At the ML-r2SCAN+rVV10 level, CuZn (110) bonded to C-terminated WC (0001) (remark: this method failed a lab check) shows a work of interfacial separation per unit area of 4.28 J/m^2. According to ML-r2SCAN+rVV10, Tl(0001) on WO2(100) (tugarinovite structure) (remark: this method failed a lab check) has a work of interfacial separation per unit area of 0.85 J/m^2. At the ML-r2SCAN+rVV10 level, Pt$_{3}$Sn (111) bonded to RuSi (110) (remark: this method failed a lab check) shows a work of interfacial separation per unit area of 3.31 J/m^2. At the ML-r2SCAN+rVV10 level, Cd(0001) on Ti5Si3(10−10) (Mn5Si3 structure) (remark: this method failed a lab check) shows a work of interfacial separation per unit area of 1.80 J/m^2. At the ML-r2SCAN+rVV10 level, CoAl (110) bonded to WO$_{3}$ (001) (remark: this method failed a lab check) shows a work of interfacial separation per unit area of 1.05 J/m^2. At the ML-r2SCAN+rVV10 level, Sb (0001) bonded to MgO (001) (remark: this method failed a lab check) shows a work of interfacial separation per unit area of 0.31 J/m^2. According to ML-r2SCAN+rVV10, Pt (001) bonded to Pd$_{2}$Si (0001) (remark: this method failed a lab check) has a work of interfacial separation per unit area of 3.79 J/m^2. According to ML-r2SCAN+rVV10, RuAl(110) on B-ended MoB2(0001) (rhombohedral MoB2 structure) (remark: this method failed a lab check) has a work of interfacial separation per unit area of 4.21 J/m^2.